Machine-learned estimates follow: all values approximate what the named method would give, and none is a calculation or measurement. Some random noise has been added.

We consider Au (111)/K-ended KMgF3 (001) with 6.4 atoms/nm² of boron between film and substrate (remark: this method failed a lab check: a work of adhesion's change between two substrates), for which the surrogate r2SCAN+rVV10 interfacial work of separation is 0.61 J m-2.
Next is Br on Si's site next to interstitial C in zinc-blende SiGe (F-43m, an ordered alloy), where surrogate HSE06 hybrid DFT puts the complex binding energy for neutral defects (isolated defects minus complex) at about 1.6 eV.
For a system consisting of Ru on Si's site next to interstitial Al in diamond cubic Si (Fd-3m), the surrogate HSE06 hybrid DFT binding energy of the complex (neutral pair from neutral constituents, positive if bound) is about 2.12 eV.
Our surrogate r2SCAN meta-GGA estimate of the relaxed work of adhesion for the Cr (110)/TiN (110) interface with chlorine impurities at 5.3e14 cm⁻² (remark: not checked against measurements) is 0.5 J m-2.
In surrogate HSE06 hybrid DFT, the binding energy (positive if they attract) (between neutral defects) associated with a complex of an interstitial Al atom and substitutional Sn in α-germanium is 0.4 eV.
Surrogate r2SCAN+rVV10 predicts the relaxed separation work for Pd (111) on La2O3 (0001) with 7.5 fluorine atoms per square nanometre trapped beneath the film (remark: this method failed a lab check: a work of adhesion's change between two substrates) to be 2.3 J m-2.
If surrogate r2SCAN+rVV10 is used for the CoAl (110)/V-ended VB2 (0001) boundary decorated with 9.4e14 hydrogen atoms per square centimetre (remark: this method has passed no lab check, and failed one on pairs that react), the resulting relaxed separation work (lower of the values for leaving the impurity on the film or on the substrate) is 3.1 J m-2.
The value we adopt for the surrogate HSE06 hybrid DFT attachment energy (one extra neutral interstitial joining a neutral cluster, positive if bound) of an extra nitrogen atom between lattice sites held at a vacant site bordered by four In in substitutional positions in α-Ge is 3.67 eV.
The separation energy per unit area (after relaxation, impurity kept on the side that minimizes the energy) obtained with surrogate r2SCAN meta-GGA for the Pd (111)/BaO-ended BaSnO3 (001) interface after the addition of 9.8 phosphorus atoms per square nanometre (remark: not checked against measurements) is about 0.7 J m-2.
Surrogate r2SCAN meta-GGA segregation energy (energy change on moving the dopant from inside the semiconductor to its most stable interface site) for the Yb3Ge5/Si (111) heterointerface hosting the Mn_i defect (remark: an idealized interface): -0.91 eV.
Going by surrogate r2SCAN meta-GGA, the bulk-to-interface segregation energy for magnesium on the Si sublattice at an interface site in the Lu/SiGe (100) stack (remark: an idealized interface) should be -0.1 eV.
